Approximate values: calculated results with some random noise added.

The table lists the approximate DFT-r2SCAN minimum energy found with respect to the nearest pair for charge -2 and defect–defect distance 4.37 Å for the Mg(Al)–N(O) pair in θ-Al₂O₃ (C2/m, monoclinic) as about -0.7 eV.
In approximate DFT-r2SCAN, the minimum energy found with respect to the nearest pair for charge 0 and defect–defect distance 3.73 Å associated with the Al(Ga)–As(N) pair in Ga1 N1 is about -0.4 eV.
The minimum energy found with respect to the nearest pair for charge -2 and defect–defect distance 4.41 Å that approximate DFT-r2SCAN assigns to the Mg(Sc)–N(O) pair in cubic Sc₂O₃ (Ia-3, cubic) is -0.58 eV.
Estimated minimum energy found with respect to the nearest pair for charge -2 and defect–defect distance 3.58 Å for the B(Si)–C(N) pair in β-Si₃N₄ (approximate DFT-r2SCAN): -0.24 eV.
Evaluating the minimum energy found with respect to the nearest pair for charge 0 and defect–defect distance 4.68 Å for the P(Si)–Y(Zr) pair in zircon (ZrSiO₄) with approximate DFT-r2SCAN gives about 0.3 eV.
When the La(Hf)–N(O) pair in Hf1 O4 Zr1 (Pc, monoclinic, ordered mixed crystal) is treated with approximate DFT-r2SCAN, the minimum energy found with respect to the nearest pair for charge -2 and defect–defect distance 4.6 Å is about -0.12 eV.
With the approximate DFT-r2SCAN functional, the minimum energy found with respect to the nearest pair for charge +2 and defect–defect distance 4.81 Å for F on O's site next to Nb on Zr's site in monoclinic ZrO2 (P21/c) works out to about -0.17 eV.
With the approximate DFT-r2SCAN functional, the minimum energy found with respect to the nearest pair for charge -1 and defect–defect distance 4.01 Å for the In(Ge)–Si(Ge) pair in Ge works out to -0.17 eV.
For the As(Ge)–Ga(Ge) pair in argutite (GeO₂), the approximate DFT-r2SCAN minimum energy found with respect to the nearest pair for charge 0 and defect–defect distance 4.41 Å is about 0.18 eV.
Approximate DFT-r2SCAN predicts the minimum energy found with respect to the nearest pair for charge -4 and defect–defect distance 4.05 Å for C on O's site next to Ca on Zr's site in monoclinic ZrO2 (P21/c) to be -0.8 eV.
Result for the N(O)–Sn(Hf) pair in m-HfO₂, approximate DFT-r2SCAN level, minimum energy found with respect to the nearest pair for charge -1 and defect–defect distance 4.24 Å: 0.1 eV.
Based on approximate DFT-r2SCAN, the minimum energy found with respect to the nearest pair for charge -2 and defect–defect distance 4.54 Å for the C(N)–Mg(Ga) pair in Ga1 N1 is estimated at -0.8 eV.
Modelling the Sn(Hf)–Zr(Hf) pair in monoclinic HfO₂ with approximate DFT-r2SCAN, one finds that the minimum energy found with respect to the nearest pair for charge 0 and defect–defect distance 4.54 Å is about 0.1 eV.
The approximate DFT-r2SCAN functional places the minimum energy found with respect to the nearest pair for charge -1 and defect–defect distance 4.18 Å for the N(O)–Si(Hf) pair in Hf1 O2 (Pca2₁, orthorhombic) at about 0.33 eV.
Based on approximate DFT-r2SCAN, the minimum energy found with respect to the nearest pair for charge +4 and defect–defect distance 3.73 Å for the W(Hf)–Vac(O) pair in monoclinic HfO₂ (P2₁/c, monoclinic) is estimated at 0.11 eV.
Evaluating the minimum energy found with respect to the nearest pair for charge -1 and defect–defect distance 5.67 Å for the B(Ga)–Mg(Ga) pair in As1 Ga1 with approximate DFT-r2SCAN gives about 0.1 eV.
Method: approximate DFT-r2SCAN; property: minimum energy found with respect to the nearest pair for charge -2 and defect–defect distance 4.94 Å; structure: the K(Sn)–K(Sn) pair in alpha-SnO; value: -0.06 eV.
Here the minimum energy found with respect to the nearest pair for charge -1 and defect–defect distance 3.84 Å for the N(O)–Sn(Hf) pair in monoclinic HfO₂ is given by approximate DFT-r2SCAN as 0.21 eV.
